A fitted model's guesses for known or invented materials (not first-principles results).

Q: What does ML-DFT-r2SCAN give for Ca$_{3}$CrPt$_{8}$ (space group R3m)?
A: The electron spin polarisation at ε$_{F}$ is 5 %.